Estimated by a model fitted to DFT

ML-r2SCAN+rVV10 gives a rock-salt MgO (100)/tetragonal Cu2CdSiTe4 (110) stack a work of separation of 0.4 J m⁻².

ML-r2SCAN+rVV10 predicts that a δ-Ni2Si (001)/tetragonal Co2B (110) stack has a work of separation of 5 J m⁻².

ML-r2SCAN+rVV10 gives Fm-3m TaN(100) on I4/mmm MoSi2(001) a work of separation of 3.4 J m⁻².

ML-r2SCAN+rVV10 predicts that a hexagonal InGaO3 (10-12)/tetragonal InGaP2 (112) [zincblende (110)] stack has a work of separation of 1.2 J m⁻².

ML-r2SCAN+rVV10 gives CuAu (101) bonded to CaMoO4 (112) (remark: this method failed a lab check: a work of adhesion's change between two substrates) a work of separation of 0.5 J m⁻².

ML-r2SCAN+rVV10 predicts that a hexagonal NbAu2 (11-20)/tetragonal AlInP2 (100) [zincblende (110)] stack (remark: this method failed a lab check: work of separation) has a work of separation of 2.2 J m⁻².

ML-r2SCAN+rVV10 gives W (110) bonded to Ti-terminated Ti5Si3 (10−11) (remark: this method has passed no lab check, and failed one on pairs that react) a work of separation of 4.2 J m⁻².

ML-r2SCAN+rVV10 predicts that a tetragonal CoPt (001)/loellingite FeAs2 (001) stack (remark: this method failed a lab check: work of separation) has a work of separation of 3.5 J m⁻².

ML-r2SCAN+rVV10 gives Hf (0001) bonded to K-terminated KMgF3 (001) (remark: this method failed a lab check: a work of adhesion's change between two substrates) a work of separation of 0.6 J m⁻².

ML-r2SCAN+rVV10 predicts that a hexagonal Mg (0001)/orthorhombic Hf3AlN (010) stack has a work of separation of 2.4 J m⁻².

ML-r2SCAN+rVV10 predicts that a cubic Fe3O4 (100)/trigonal TiS2 (0001) stack (remark: this method failed a lab check: work of separation) has a work of separation of 1.1 J m⁻².

ML-r2SCAN+rVV10 gives Au (111) bonded to LaInO3 (001) (remark: this method failed a lab check: a work of adhesion's change between two substrates) a work of separation of 0.9 J m⁻².